Machine-learning estimates

Q: What does ML-HSE06 give for Sn₄ZrCa₅O₁₅ in No. 65?
A: The estimated band gap is 4.36 eV.

Q: What does ML-HSE06 give for GdRbF₄ in No. 123?
A: The estimated band gap is 8.56 eV.

Q: What does ML-HSE06 give for Zr₄HgN₃ in No. 160?
A: The estimated band gap is 0.00 eV.

Task: estimate the ML-HSE06 result for Am6Ge2SiTe3 in C2/m.
Answer: estimated band gap 0.00 eV

Task: estimate the ML-HSE06 result for GaY₃Si₃ in No. 51.
Answer: estimated band gap 0.00 eV

Task: estimate the ML-HSE06 result for Be5P3 in I-4m2.
Answer: estimated band gap 0.29 eV

Task: estimate the ML-HSE06 result for Ti₂Cr₂O₇ in No. 14.
Answer: estimated band gap 3.47 eV

Task: estimate the ML-HSE06 result for hexagonal YH₃ in No. 165.
Answer: estimated band gap 0.20 eV

Q: What does ML-HSE06 give for Sn3As2O in Cm?
A: The estimated band gap is 0.00 eV.

Q: What does ML-HSE06 give for AlPrO₃ in No. 62 (remark: 4f levels left out)?
A: The estimated band gap is 5.91 eV.

Task: estimate the ML-HSE06 result for Ti₂Li₂Cs₄O₇ in No. 14.
Answer: estimated band gap 5.53 eV

Task: estimate the ML-HSE06 result for Eu6Si3Se4S8 in P21/m.
Answer: estimated band gap 2.22 eV

Q: What does ML-HSE06 give for Ir₃Ag₃DyCa in No. 221 (remark: 4f levels left out)?
A: The estimated band gap is 0.00 eV.

Task: estimate the ML-HSE06 result for LuSb₃O₆ in No. 7.
Answer: estimated band gap 3.33 eV

Task: estimate the ML-HSE06 result for Ca₃BaGe₄O₁₂ in No. 3.
Answer: estimated band gap 5.07 eV

Q: What does ML-HSE06 give for ScTlS₂ in No. 166?
A: The estimated band gap is 1.47 eV.